Approximate values from a learned model for possibly hypothetical materials:

Formula; Symmetry; Case; Functional; Remark; (+/0) charge transition level below the CBM [eV]
Sb2AsS2; C2/m; fluorine dopant on a sulfur site; ML-HSE06; further charges may be stable; 0.00
Co2BaGe2B2O8; Pm; gallium dopant on a cobalt site; ML-HSE06; further charges may be stable; 1.90
ordered Mg0.125Cd0.875Te; F-43m; tellurium on the cadmium site; ML-r2SCAN+rVV10 with HSE06 band edges; further charges may be stable; 1.25
TaBaSbO6; P-31c; manganese dopant on a barium site; ML-DD-RSH-CAM; further charges may be stable; 3.62
SnMg2GeAs4; I-4; vacancy on the germanium sublattice; ML-HSE06; further charges may be stable; 1.26
CuK2AsS4; Fddd; fluorine dopant on a sulfur site; ML-DD-RSH-CAM; further charges may be stable; 1.89
RuPS; P2_1/c; chlorine dopant on a sulfur site; ML-HSE06; further charges may be stable; 0.51
AcBrHf2N4; Cmcm; dysprosium dopant on an actinium site; ML-DD-RSH-CAM; "further charges may be stable; 4f levels left out"; 1.73
Al5P3S3; Pmm2; V on Al's site; ML-r2SCAN with HSE06 band edges; further charges may be stable; 2.19
beryllium selenide (BeSe); F-43m; hydrogen interstitial defect; ML-r2SCAN+rVV10 with HSE06 band edges; further charges may be stable; 1.89
MoW2S6; P-6m2; sulfur on the molybdenum site; ML-HSE06; further charges may be stable; 1.42
Rb2NaScF6; Fm-3m; F vacancy; ML-r2SCAN with HSE06 band edges; further charges may be stable; 2.59